Calculated results with some random noise added

| compound | space group | case | functional | remark | result |
|---|---|---|---|---|---|
| monoclinic HfO2 | P21/c | interstitial H next to interstitial N | approximate hybrid DFT (HSE06) | H_i–N_i can rearrange into a lower defect | E(0/2+) - E_VBM 1.81 eV |
| alpha-Al2O3 | #167 | complex formed by a H interstitial and a N dopant on an O site (H_i–N_O) | approximate hybrid DFT (HSE06) | - | E(2-/0) - E_VBM 7.1 eV |